Surrogate-model predictions

{"formula": "face-centered cubic Rh(111) deposited on trigonal CaMg₂N₂(0001)", "xc": "ML-r²SCAN+rVV10", "remark": "this method failed a lab check: work of separation", "work of separation [J/m²]": 1.92}
{"formula": "cubic TmAu(111) deposited on pyrite-type PdAs₂(111)", "xc": "ML-r²SCAN+rVV10", "work of separation [J/m²]": 3.09}
{"formula": "hexagonal MnBi(101̄0) deposited on tetragonal Ti₄O₅(101)", "xc": "ML-r²SCAN+rVV10", "work of separation [J/m²]": 1.89}
{"formula": "tetragonal ZrSiS(001) deposited on cubic Nb₃Al₂C(100)", "xc": "ML-r²SCAN+rVV10", "work of separation [J/m²]": 1.76}